These calculated values have been blurred a little, so none is exact

formula & space group & case & method & result \\
\hline
h-BN & P6$_{3}$/mmc & carbon–silicon defect pair (C$_\text{B}$–Si$_\text{B}$) & approximate DFT-HSE06 & (0/+1) charge transition level above the VBM 2.94 eV \\
InGaZnO4 & P2/m & Al on Zn's site next to Al on Zn's site, an ordered alloy & approximate DFT-HSE06 & pairing energy (isolated defects minus complex) for Al$_\text{Zn}$[+1] + Al$_\text{Zn}$[+1] -> (Al$_\text{Zn}$-Al$_\text{Zn}$)[+2] -0.58 eV \\